Properties predicted by machine learning:

ML-DD-r²SCANH with spin-orbit coupling gives NaPrTiO4 in P4/nmm (remark: 4f levels left out) an estimated E_gap of 5.24 eV.
ML-r²SCAN with HSE06 band edges gives a Ce_In center in rhombohedral Mg3InGaO6 in R3m (remark: further charges may be stable) a transition level ε(1+/0) measured from the VBM of 2.87 eV.